ML estimates for known or invented materials (not first-principles results)

We ran ML-r2SCAN+rVV10 on the W2B (101)–Cr (110) interface (remark: this method failed a lab check) and found that its work of separation is 4.82 J/m².
When a-As43Sb10S47 (at.%) is calculated with an ML model of a learned potential, the density is 3.53 g/cm³.
When SrAl3Cr4F23 [P4mm] is calculated with ML-DFT-HSE06, the electronic permittivity is 2.16.
When a two-layer GeS2 slab is calculated with ML-r2SCAN+rVV10 (remark: this method failed a lab check), the work of separation is 0.243 J/m².